Estimates, from a fitted model

ML-estimated bulk modulus [GPa]
Y0.54In1.46O3 = 169
VFe2 = 203
EuTe0.94Se0.06 = 40.5
LaLiO2 = 101
Fe3P0.46S0.54 = 151
Ga0.3O0.7N0.67 = 29.6
Cs0.498Rb0.332Fe1.72Se2 = 22.4
Ba19In9Ir9 = 32.2
Lu2Zr2O7 = 171
Cu3AlN = 138
YHgS2 = 47.4
TiCu4As = 128
Sr2PdP3 = 69
Mg0.96Cu0.03Pb0.01Si0.85Ge0.15O3 = 145
Li3Be3GaH12 = 21.3
CeGaPt3 = 137